Machine-learning estimates, not calculations

## cuprite cuprous oxide, interstitial Si ($\mathrm{Si_{i}}$) diffusion, 4+ charge state
ML-estimated r2SCAN results
migration barrier: 1.25 eV

## Al2O3 (C2/m), As migration by the vacancy mechanism, θ-phase, on O's site, paired with a vacancy of O, charge +1
ML-predicted r2SCAN results
migration barrier: 2.79 eV